Values estimated by a neural network for real and hypothetical materials (not calculations)

We ran ML-r2SCAN+rVV10 on SrGaAlSe4 (space group P4/nbm) and found that its cohesive energy is 4.12 eV atom⁻¹.
We ran ML-r²SCAN on sodium perruthenate (space group I4_1/a) and found that its cohesive energy is 4.25 eV atom⁻¹.
When TaSc (space group P4/nmm) is calculated with ML-r²SCAN, the cohesive energy is 5.96 eV atom⁻¹.
We ran ML-r²SCAN on Dy4TeSeS4 (space group P4/nmm) and found that its cohesive energy is 5.59 eV atom⁻¹.
When RbGaW2O8 (space group P-3m1) is calculated with ML-r²SCAN, the cohesive energy is 5.80 eV atom⁻¹.
We ran ML-r²SCAN on Ra2HfOS3 (space group Pnma) and found that its cohesive energy is 5.47 eV atom⁻¹.
When OsRh2Cu (space group I4/mmm) is calculated with ML-r²SCAN, the cohesive energy is 5.66 eV atom⁻¹.
When PtFeO(PO4) (space group Pnma) is calculated with ML-r²SCAN, the cohesive energy is 5.24 eV atom⁻¹.